formula; theory; remark; result
KTaO3/KxNa1−xTaO3 (x = 0.5), strained to NaTaO3 (001); an ML model of a dielectric-dependent hybrid with spin–orbit coupling; this method failed a lab check; Ev(KTaO3) - Ev(K0.5Na0.5TaO3) -0.01 eV
SrZrxHf1−xO3 (x = 0.25)/KTaO3, strained to KTaO3 (001); an ML model of a dielectric-dependent hybrid with spin–orbit coupling; this method failed a lab check; Ev(SrZr0.25Hf0.75O3) - Ev(KTaO3) -0.21 eV
PbSnO3/SrZr0.75Hf0.25O3 on PbSnO3(001); an ML model of a dielectric-dependent hybrid with spin–orbit coupling; this method failed a lab check; Ev(PbSnO3) - Ev(SrZr0.75Hf0.25O3) 1.05 eV
PbZrxSn1−xO3 (x = 0.75)/SrHfO3, strained to PrScO3 (001); an ML model of a dielectric-dependent hybrid with spin–orbit coupling; this method failed a lab check; Ev(PbZr0.75Sn0.25O3) - Ev(SrHfO3) 1.15 eV